Machine-learning estimates, not calculations

At the ML-predicted HSE06 level, a carbon–sodium defect pair (C$_{Al}$–Na$_{Al}$) in theta-aluminium oxide (C2/m) (remark: shallow levels aren't counted) shows a (+2/+1) charge transition level above the VBM of 0.2 eV. At the ML-estimated HSE06 level, a magnesium–sulfur defect pair (Mg$_{C}$–S$_{C}$) in 3C-silicon carbide (F-43m) (remark: shallow levels aren't counted) shows a (+1/0) charge transition level above the VBM of 1.01 eV. According to estimated HSE06, Lu on Hf's site next to Sn on Hf's site in monoclinic HfO2 (P21/c) (remark: shallow levels aren't counted) has a (+1/0) charge transition level above the VBM of 0.24 eV. According to ML-predicted HSE06, Ba on Zr's site next to Fe on Zr's site in monoclinic ZrO2 (P21/c) (remark: shallow levels aren't counted) has a (+1/0) charge transition level above the VBM of 0.7 eV. According to ML-HSE06, an iron–titanium defect pair (Fe$_{In}$–Ti$_{Zn}$) in monoclinic IGZO (P2/m) (an ordered alloy) (remark: shallow levels aren't counted) has a (+2/+1) charge transition level above the VBM of 1.87 eV. According to ML-HSE06, a phosphorus–vacancy defect pair (P$_{Sn}$–v$_{O}$) in cassiterite (stannic oxide) (remark: shallow levels aren't counted) has a (+3/+1) charge transition level above the VBM of 2.35 eV. According to ML-estimated HSE06, a boron–beryllium defect pair (B$_{Si}$–Be$_{Si}$) in α-quartz silicon dioxide (P3$_{2}$21) (remark: shallow levels aren't counted) has a (0/−1) charge transition level above the VBM of 2.23 eV. According to ML-estimated HSE06, a potassium–rhenium defect pair (K$_{B}$–Re$_{B}$) in hexagonal boron nitride (remark: shallow levels aren't counted) has a (+2/+1) charge transition level above the VBM of 0.8 eV. At the estimated HSE06 level, K on Zn's site next to N on O's site in zincite (ZnO) (remark: shallow levels aren't counted) shows a (+2/−1) charge transition level above the VBM of 1.19 eV. According to surrogate HSE06, a lanthanum–oxygen defect pair (La$_{Ga}$–O$_{i}$) in beta-gallia (remark: shallow levels aren't counted) has a (+1/0) charge transition level above the VBM of 1.48 eV. According to ML-estimated HSE06, an oxygen–silicon divacancy (v$_{O}$–v$_{Si}$) in tetragonal hafnium orthosilicate (I4$_{1}$/amd) (remark: shallow levels aren't counted) has a (0/−2) charge transition level above the VBM of 2.67 eV. According to surrogate HSE06, an yttrium–oxygen defect pair (Y$_{Hf}$–O$_{i}$) in monoclinic HZO (Pc) (an ordered alloy) (remark: shallow levels aren't counted) has a (−1/−3) charge transition level above the VBM of 2.4 eV. At the ML-estimated HSE06 level, a gallium–yttrium defect pair (Ga$_{N}$–Y$_{Si}$) in β-silicon nitride (P6$_{3}$/m) (remark: shallow levels aren't counted) shows a (−1/−2) charge transition level above the VBM of 4.65 eV. At the estimated HSE06 level, a phosphorus–strontium defect pair (P$_{Ga}$–Sr$_{Ga}$) in gallium(III) arsenide (remark: shallow levels aren't counted) shows a (+1/−1) charge transition level above the VBM of 1.11 eV. At the ML-HSE06 level, a carbon–tungsten defect pair (C$_{N}$–W$_{Ga}$) in gallium(III) nitride (remark: shallow levels aren't counted) shows a (+2/+1) charge transition level above the VBM of 1.9 eV. According to surrogate HSE06, a rhenium–vacancy defect pair (Re$_{W}$–v$_{W}$) in 2H-tungsten disulphide (remark: shallow levels aren't counted) has a (−1/−2) charge transition level above the VBM of 0.98 eV. At the ML-predicted HSE06 level, Hf on Cd's site next to I on Te's site in zinc-blende CdTe (F-43m) (remark: shallow levels aren't counted) shows a (+3/+1) charge transition level above the VBM of 0.98 eV. At the estimated HSE06 level, a lutetium–vacancy defect pair (Lu$_{In}$–v$_{In}$) in bixbyite indium sesquioxide (remark: shallow levels aren't counted) shows a (0/−3) charge transition level above the VBM of 2.12 eV. According to ML-predicted HSE06, a chromium–hydrogen defect pair (Cr$_{i}$–H$_{i}$) in sinoite (disilicon dinitride oxide) (remark: shallow levels aren't counted) has a (+2/+1) charge transition level above the VBM of 1.96 eV. At the ML-HSE06 level, a germanium–potassium defect pair (Ge$_{Mg}$–K$_{i}$) in magnesia (remark: shallow levels aren't counted) shows a (+3/+1) charge transition level above the VBM of 3.8 eV. At the ML-estimated HSE06 level, Ti on Al's site next to interstitial C in wurtzite AlN (P63mc) (remark: shallow levels aren't counted) shows a (+5/+3) charge transition level above the VBM of 0.15 eV. At the ML-estimated HSE06 level, an oxygen–lithium defect pair (O$_{C}$–Li$_{i}$) in diamond (carbon) (remark: shallow levels aren't counted) shows a (+1/0) charge transition level above the VBM of 2.13 eV. At the estimated HSE06 level, a silicon–vacancy defect pair (Si$_{Be}$–v$_{Be}$) in bromellite (beryllia) (remark: shallow levels aren't counted) shows a (−2/−4) charge transition level above the VBM of 9.25 eV. At the ML-HSE06 level, a beryllium–copper defect pair (Be$_{i}$–Cu$_{i}$) in cubic scandium(III) oxide (remark: shallow levels aren't counted) shows a (+1/−1) charge transition level above the VBM of 5.06 eV.